{"formula": "iridium (100)/monolayer bismuth oxychloride contact", "xc": "ML-r2SCAN+rVV10", "unrelaxed work of separation W_sep [J/m²]": 0.69}
{"formula": "gold (100)/monolayer gallium selenide contact", "xc": "ML-r2SCAN+rVV10", "unrelaxed work of separation W_sep [J/m²]": 0.55}
{"formula": "monolayer h-BN on TiN(100)", "xc": "ML-r2SCAN+rVV10", "unrelaxed work of separation W_sep [J/m²]": 0.41}
{"formula": "niobium diselenide/monolayer hafnium diselenide contact", "xc": "ML-r2SCAN+rVV10", "unrelaxed work of separation W_sep [J/m²]": 0.26}
{"formula": "silver (111)/monolayer α-In2Se3 (tetrahedral indium down) contact", "xc": "ML-r2SCAN+rVV10", "unrelaxed work of separation W_sep [J/m²]": 0.55}
{"formula": "vanadium (110)/monolayer bismuth oxybromide contact", "xc": "ML-r2SCAN+rVV10", "unrelaxed work of separation W_sep [J/m²]": 1.06}
{"formula": "thallium (0001)/monolayer molybdenum ditelluride contact", "xc": "ML-r2SCAN+rVV10", "unrelaxed work of separation W_sep [J/m²]": 0.48}
{"formula": "tantalum (111)/monolayer zirconium disulfide contact", "xc": "ML-r2SCAN+rVV10", "unrelaxed work of separation W_sep [J/m²]": 2.98}